amorphous Si52Ta48 oxynitride with 20% N / an ML model of a learned potential / density: 4.83 g cm⁻³
a-Sb-As-S-Ge (17 at.% As, 3 at.% S and 3 at.% Ge, balance Sb) / an ML model of a learned potential / density: 5.70 g cm⁻³
a-Te-Si-Ge (27 at.% Si and 13 at.% Ge, balance Te) / an ML model of a learned potential / density: 4.45 g cm⁻³
a-As-Se-Ge-Ga (30 at.% Se, 18 at.% Ge and 8 at.% Ga, balance As) / an ML model of a learned potential / density: 4.64 g cm⁻³